crystal  symmetry  system  method  remark  result
YAlSe₃  Pnma, no. 62  -  ML-r2SCAN+rVV10  -  mean electron effective mass 0.7 m_e
YZr₄SnPC₃  P6̄m2, no. 187  (101̄1) slab  ML-r²SCAN  -  surface energy 1.8 J/m2
non-crystalline 59.8Al₂O₃·27.1Ta₂O₅·13.1SiO₂  -  -  ML-HSE  a learned potential made the glass  predicted gap with tail states 5.0 eV
Na₂BaCoV₂O₈  P3̄, no. 147  300 K  ML-r2SCAN+U  -  isotopically pure lattice thermal conductivity 1.8 W/(m K)